Rough figures, taken from calculations and perturbed at random

## hexagonal lanthanum oxide, complex formed by a substitutional nitrogen impurity at the oxygen site and a substitutional hafnium impurity at the lanthanum site
approximate HSE06 results
remark: Hf_La–N_O(+5) may not be converged; N_O(+4) may not be converged
complex binding energy for (Hf_La-N_O)^{•••••} from Hf_La^{•} + N_O^{••••} (energy released on pairing): 0.24 eV

## zircon-type hafnium silicate, complex formed by a substitutional yttrium impurity at the hafnium site and a substitutional titanium impurity at the hafnium site
approximate HSE06 results
complex binding energy for Fermi level at the conduction band minimum (energy released on pairing): -0.74 eV

## 4H-silicon carbide [P63mc], complex formed by a vacancy on the carbon sublattice and a substitutional magnesium impurity at the silicon site
approximate HSE06 results
complex binding energy for (Mg_Si-V_C)′′ from Mg_Si′′ + V_C^{×} (energy released on pairing): 1.42 eV

## β-Ga2O3 [C2/m], C on O's site next to In on Ga's site
approximate HSE06 results
complex binding energy for Fermi level at the conduction band minimum (energy released on pairing): 0.14 eV

## diamond (carbon), complex formed by tin at a substitutional site and germanium at a substitutional site
approximate HSE06 results
remark: Ge_C–Sn_C(+2) may not be converged
complex binding energy for Fermi level at the valence band maximum (energy released on pairing): -1.79 eV

## zinc blende gallium arsenide [F-43m], complex formed by a vacancy on the arsenic sublattice and a substitutional silicon impurity at the gallium site
approximate HSE06 results
remark: Si_Ga–v_As can rearrange into a lower defect; v_As can rearrange into a lower defect
complex binding energy for (Si_Ga-V_As)^{••} from Si_Ga^{•} + V_As^{•} (energy released on pairing): -0.22 eV

## cubic boron arsenide [F-43m], complex formed by a vacancy on the boron sublattice and a substitutional beryllium impurity at the boron site
approximate HSE06 results
complex binding energy for neutral defects (energy released on pairing): 0.95 eV

## alpha-quartz SiO2 [P3221], Sn on Si's site next to interstitial Cu
approximate HSE06 results
complex binding energy for (Sn_Si-Cu_i)^{•} from Sn_Si^{×} + Cu_i^{•} (energy released on pairing): 0.14 eV

## monoclinic hafnium oxide, complex formed by a substitutional lutetium impurity at the hafnium site and a substitutional carbon impurity at the oxygen site
approximate HSE06 results
complex binding energy for (C_O-Lu_Hf)^{•••} from C_O^{••••} + Lu_Hf′ (energy released on pairing): 1.19 eV

## cubic Y2O3 [Ia-3], N on O's site next to a vacancy of Y
approximate HSE06 results
complex binding energy for neutral defects (energy released on pairing): 4.24 eV

## HfZrO4 (HZO) [Pc], complex formed by a substitutional yttrium impurity at the hafnium site and a substitutional aluminum impurity at the zirconium site, an ordered alloy
approximate HSE06 results
complex binding energy for neutral defects (energy released on pairing): 1.17 eV

## rutile tin dioxide [P42/mnm], oxygen divacancy
approximate HSE06 results
complex binding energy for neutral defects (energy released on pairing): 0.86 eV